* CuAu (101)/La2SiO5 (100) stack: ML-r2SCAN+rVV10 with HSE06 band edges Ec − EF at the interface 3.19 eV